# Properties predicted by machine learning for known or invented materials

## interface between Ag (001) and Zr-terminated orthorhombic perovskite-structured CaZrO3 (010)
ML-r2SCAN+rVV10 results
remark: this method failed a lab check
work of separation: 0.9 J/m²

## interface between Pt (001) and bixbyite-structured Y2O3 (110)
ML-r2SCAN+rVV10 results
remark: this method failed a lab check
work of separation: 1.8 J/m²

## CoAl(110) on Na2O(111) (antifluorite structure)
ML-r2SCAN+rVV10 results
remark: this method failed a lab check
work of separation: 0.6 J/m²

## Co(0001) on NaCl(001) (rock salt structure)
ML-r2SCAN+rVV10 results
remark: this method failed a lab check
work of separation: 0.4 J/m²

## interface between Bi (0001) and Hf-terminated orthorhombic perovskite-structured SrHfO3 (101)
ML-r2SCAN+rVV10 results
remark: this method failed a lab check
work of separation: 0.5 J/m²

## Pb(111) on ZnF2(100) (rutile structure)
ML-r2SCAN+rVV10 results
remark: this method failed a lab check
work of separation: 0.3 J/m²

## interface between Ru (0001) and α-MoB-structured WB (112)
ML-r2SCAN+rVV10 results
remark: this method failed a lab check
work of separation: 5.0 J/m²

## interface between CuPd (110) and matlockite-structured LaOCl (001)
ML-r2SCAN+rVV10 results
remark: this method failed a lab check
work of separation: 0.6 J/m²

## interface between In (101) and rutile-structured RuO2 (101)
ML-r2SCAN+rVV10 results
remark: this method failed a lab check
work of separation: 1.7 J/m²

## AgMg(110) on BAs(110) (zinc blende structure)
ML-r2SCAN+rVV10 results
remark: this method failed a lab check
work of separation: 1.6 J/m²

## interface between Pd (111) and YB-terminated aluminium diboride-structured YB2 (11−21)
ML-r2SCAN+rVV10 results
remark: this method failed a lab check
work of separation: 4.0 J/m²

## interface between Ir (001) and Fe2P-structured Pd2Si (10−11)
ML-r2SCAN+rVV10 results
remark: this method failed a lab check
work of separation: 3.9 J/m²

## interface between Au (111) and rock salt-structured ZrC (001)
ML-r2SCAN+rVV10 results
remark: this method failed a lab check
work of separation: 2.0 J/m²

## interface between Al (001) and MnP-structured NiSi (011)
ML-r2SCAN+rVV10 results
remark: this method failed a lab check
work of separation: 2.4 J/m²

## Hf(0001) on NaTaO3(001) (orthorhombic perovskite structure)
ML-r2SCAN+rVV10 results
remark: this method failed a lab check
work of separation: 2.4 J/m²

## interface between CuZn (110) and Ta-terminated ε-Fe2N-structured Ta2N (0001)
ML-r2SCAN+rVV10 results
remark: this method failed a lab check
work of separation: 4.3 J/m²

## interface between Cu3Au (111) and Al-terminated 211 MAX-structured Ti2AlN (0001)
ML-r2SCAN+rVV10 results
remark: this method failed a lab check
work of separation: 3.2 J/m²

## interface between K (110) and matlockite-structured LaOBr (001)
ML-r2SCAN+rVV10 results
remark: this method failed a lab check
work of separation: 0.2 J/m²

## interface between Ni (111) and rock salt-structured TaC (110)
ML-r2SCAN+rVV10 results
remark: this method failed a lab check
work of separation: 4.6 J/m²

## Sb(0001) on WO2(111) (tugarinovite structure)
ML-r2SCAN+rVV10 results
remark: this method failed a lab check
work of separation: 0.7 J/m²

## interface between Pt (001) and anti-anatase-structured Mo2N (101)
ML-r2SCAN+rVV10 results
remark: this method failed a lab check
work of separation: 4.1 J/m²

## interface between Mo (110) and rutile-structured RuO2 (100)
ML-r2SCAN+rVV10 results
remark: this method failed a lab check
work of separation: 4.5 J/m²

## interface between In (101) and rock salt-structured TaC (110)
ML-r2SCAN+rVV10 results
remark: this method failed a lab check
work of separation: 2.6 J/m²

## Cu(001) on NaF(001) (rock salt structure)
ML-r2SCAN+rVV10 results
remark: this method failed a lab check
work of separation: 0.4 J/m²